Estimates for ideal, clean interfaces

- film of α-V3S (101) on hexagonal SrPd5 (11-21): ML-estimated r2SCAN+rVV10 W_sep 3.7 J/m2
- film of hexagonal chromium aluminum carbide (0001) on hexagonal niobium diselenide (0001): ML-estimated r2SCAN+rVV10 W_sep 2.7 J/m2
- film of α-Al (100) on trigonal zirconium ditelluride (0001): ML-estimated r2SCAN+rVV10 W_sep 0.5 J/m2
- film of tetragonal dinickel boride (110) on cubic Laves phase PrPt2 (111): ML-estimated r2SCAN+rVV10 W_sep 3.6 J/m2
- film of cubic holmium monotelluride (100) on kagome CoSn (10-10): ML-estimated r2SCAN+rVV10 W_sep 1.8 J/m2
- film of orthorhombic ditungsten carbide (101) on antifluorite diiridium phosphide (111): ML-estimated r2SCAN+rVV10 W_sep 4.4 J/m2
- film of hcp osmium (0001) on orthorhombic indium phosphate (010): ML-estimated r2SCAN+rVV10 (remark: this method failed a lab check: work of separation) W_sep 1.2 J/m2
- P-62m Pt2Ge(10-11) on Pmmn Ag3Sn(001): ML-estimated r2SCAN+rVV10 W_sep 2.2 J/m2
- Pm-3m NdB6(111) on Fm-3m PrH2(111): ML-estimated r2SCAN+rVV10 W_sep 1.5 J/m2
- film of tetragonal niobium arsenide (001) on tetragonal CuBSe2 (110): ML-estimated r2SCAN+rVV10 (remark: this method failed a lab check: work of separation) W_sep 2.5 J/m2
- film of cubic LaRh2 (110) on monoclinic zirconium tritelluride (10-1): ML-estimated r2SCAN+rVV10 W_sep 2.3 J/m2
- gallium (010) coating on Al-terminated vanadium aluminum carbide (0001) (211 MAX structure): ML-estimated r2SCAN+rVV10 (remark: this method has passed no lab check, and failed one on pairs that react) W_sep 2.1 J/m2
- antimony (0001) coating on dimolybdenum carbide (111) (ζ-Fe2N structure): ML-estimated r2SCAN+rVV10 (remark: this method has passed no lab check, and failed one on pairs that react) W_sep 1.8 J/m2
- film of cubic hafnium carbide (100) on hexagonal neodymium oxide (0001): ML-estimated r2SCAN+rVV10 (remark: this method failed a lab check: work of separation) W_sep 1.4 J/m2
- film of D88 pentatitanium trisilicide (10-10) on tantalum nitride (10-11) (P-62m): ML-estimated r2SCAN+rVV10 W_sep 4 J/m2
- strontium (001) coating on VSi-terminated trivanadium silicide (001) (A15 structure): ML-estimated r2SCAN+rVV10 (remark: this method has passed no lab check, and failed one on pairs that react) W_sep 1.9 J/m2